These calculated values have been blurred a little, so none is exact.

Note that the approximate HSE binding energy (positive if they attract) (Mn_Ga(+1) + S_N(+1) → Mn_Ga–S_N(+2)) for Mn replacing Ga next to S replacing N in gallium nitride (GaN) is about -0.22 eV.
Approximate HSE | N replacing O next to Ti replacing Zr in monoclinic ZrO2 (P2_1/c) (remark: N_O–Ti_Zr(+7) may not be converged; N_O–Ti_Zr(+5) may not be converged) | transition level above valence band (+7/+5) | 0.09 eV
In approximate PBE0, the binding energy (positive if they attract) (Ca_Y(-1) + Zr_Y(+1) → Ca_Y–Zr_Y(0)) associated with Ca replacing Y next to Zr replacing Y in cubic Y2O3 (Ia-3) is 0.2 eV.
For cubic PbTiO3(100) on a LiBr(100) substrate, we find the approximate r²SCAN+rVV10 with HSE06 band edges valence offset (film less substrate) to be -0.7 eV.
Question: For Y on Hf's site next to a vacancy of O in monoclinic HfO2 (P21/c), what is the binding energy (positive if they attract) (Y_Hf(-1) + v_O(+1) → Y_Hf–v_O(0)) in approximate HSE? Answer: about 0.4 eV.
Entry for YNi deposited on GaN(10-10) (remark: this method failed its lab check): approximate r²SCAN with HSE06 band edges hole barrier = 1.98 eV.
If approximate r²SCAN is used for a vacancy of O next to a vacancy of O in rhombohedral LaAlO3 (R-3c), the resulting lowest energy found relative to the nearest pair (charge +4, 5.37 Å apart) is about 0.33 eV.
The approximate r²SCAN (VASP, on a learned potential's structure, cutoff ev: 450, mesh ang: 32, semicore: True) result for the segregation energy per defect of a Σ3(112) grain boundary in W with H in hole 3 and Si for its tight atom is about -0.33 eV.
For reference, the approximate HSE transition level above valence band (0/-1) for a B-on-N antisite defect next to a B-on-N antisite defect in h-BN (P6_3/mmc) is 4.0 eV.
The approximate r²SCAN (VASP, relaxed) segregation energy from the bulk for Ga_Ge at the a-Ti0.50Ge0.50/Ge contact (sample 1, plane 1, site 1, neighbours: 1 Ti, 4 Ge) is about -0.35 eV.
In the approximate r²SCAN description of S migration by the interstitial mechanism in LiTaO3 (R3c, rhombohedral, charge +2), the migration barrier (in all three dimensions) is about 1.05 eV.
For a bilayer with In2Se3-oct on top of GeBi2Te4 (remark: unreliable, as it has next to no gap), we find the approximate r²SCAN+rVV10 with HSE06 band edges electron barrier from the lower sheet into the upper to be about -0.91 eV.
This section concerns Ca on Y's site next to Hf on Y's site in cubic Y2O3 (Ia-3) (remark: at or just beyond a band edge in HSE06), whose transition level above valence band (-1/-2) in approximate HSE is 5.95 eV.
Density functional theory with approximate r²SCAN+rVV10 with HSE06 band edges puts the hole barrier from the lower sheet into the upper for a bilayer with AlOCl on top of SnO (remark: this method failed a lab check: barrier for holes) at 2.9 eV.
Next is the crystalline TaVC2/HfO2 interface (remark: a learned potential made the glass), where approximate r²SCAN puts the unrelaxed work of separation at 1.92 J/m².
Using approximate r²SCAN, we find that the vacancy formation energy for diffusion of the Ti_{Ni}-Vac_{Ni} complex in Ni is 0.88 eV.
